Wherever a method is named below, the value is a machine-learned estimate of what it would give, not a calculation or measurement. Some random noise has been added.

Evaluating the interface segregation energy (lowest-energy interface site minus semiconductor bulk site) for the N interstitial at the interface between YNi and Ge(110) (remark: an idealized interface) with ML-estimated r2SCAN gives -3.30 eV.
Q: What is the ML-estimated r2SCAN+rVV10 relaxed work of separation (cost per unit area of detaching the film, with the impurity on the more favourable face) for Rh(111)/LiGaO2(010) (β-NaFeO2 structure) with B at an areal density of 11.2 nm^-2 between film and substrate (remark: this method failed a lab check: a work of adhesion's change between two substrates)? A: about 2.74 J/m².
[ML-estimated r2SCAN] The segregation energy per dopant atom for a substitutional Zn atom placed at the Cu-on-Ge(110) interface (remark: an idealized interface) is -0.67 eV.
If ML-estimated HSE06 is used for a defect pair in germanium with an extra N atom between lattice sites next to Si substituting for Ge, the resulting neutral binding energy (referenced to the two isolated neutral defects, positive if pairing is favoured) is 1.2 eV.
For the neutral-pair binding energy for a single S interstitial next to Pt occupying one Hf site in HfSiO4, the ML-estimated HSE06 value is 3.3 eV.
As for an extra Li atom between lattice sites located at the Si(001)/Nb boundary (remark: an idealized interface), the interface segregation energy (referenced to the dopant inside the semiconductor, negative if the best interface site attracts it) with ML-estimated r2SCAN comes out at -0.4 eV.
Applied to a defect pair in SiGe, ordered as zinc blende (the real alloy is random) with an extra Sc atom between lattice sites next to Pd at a site normally held by Si (remark: all defects neutral), ML-estimated HSE06 gives the defect-pair binding energy as 2.4 eV.
At the ML-estimated r2SCAN+rVV10 level, the relaxed interfacial work of separation for Ti(0001) on BaO-ended cubic perovskite-type BaZrO3(001) with O at an areal density of 11.4 nm^-2 where the two meet (remark: this method failed a lab check: a work of adhesion's change between two substrates) is about 1.45 J/m².
Our ML-estimated r2SCAN estimate of the dopant segregation energy (best interface site relative to the semiconductor interior, negative if the interface is preferred) for one Mo atom in an interstitial position at an interface site in the Pt/Ge(111) stack (remark: an idealized interface) is -2.4 eV.
